Estimated by a model fitted to DFT

With ML-HSE06, we obtain for Mn on Ga's site next to Ti on Ga's site in wurtzite GaN a binding energy (positive if they attract) (Mn_Ga(0) + Ti_Ga(+1) → Mn_Ga–Ti_Ga(+1)) of 0.2 eV.
With ML-predicted HSE06, we obtain for Br on O's site next to a vacancy of Sn in litharge-type SnO a charge-conserving binding energy for Br_O(+1) + v_Sn(-2) + h⁺ → Br_O–v_Sn(0) of 1.66 eV.